Neural-network predictions for materials that may not exist:

When KNbO3/Ba0.5Sr0.5TiO3 on SrTiO3(001) is calculated with an ML model of a dielectric-dependent hybrid + SOC (remark: this method failed a lab check), the band offset CBM(Ba0.5Sr0.5TiO3) − CBM(KNbO3) is 0.64 eV. When trigonal InSi54As18 (space group #164) is calculated with ML-r2SCAN meta-GGA, the bulk modulus is 35.2 GPa. When monolayer PbI2 on Cd(0001) is calculated with ML-r2SCAN+rVV10 with HSE06 band edges (remark: this method failed a lab check), the n-SBH is -0.31 eV. We ran ML-r2SCAN with HSE06 band edges on an aluminum interstitial (Al_{i}) in monoclinic AlLi5Si2O8 (space group #4) (remark: further charges may be stable) and found that its (0/−) level relative to the valence band maximum is 6.33 eV.